Estimated by a model fitted to DFT

## Fm-3m ScS(100) on Fm-3m NdSb(100)
estimated r2SCAN+rVV10 results
work of separation per unit area: 0.62 J m-2

## A15 Nb3Te (110) on a rhombohedral NdAlO3 (01-12) substrate
estimated r2SCAN+rVV10 results
remark: this method failed a lab check: work of separation
work of separation per unit area: 2.03 J m-2